Surrogate-model predictions

With ML-predicted HSE06, we obtain for the complex formed by a substitutional La impurity at the Hf site and a substitutional Mo impurity at the Hf site (LaHf–MoHf) in baddeleyite-type hafnium(IV) oxide (remark: shallow levels aren't counted) a (+/0) defect level below the bottom of the conduction band of 2.85 eV.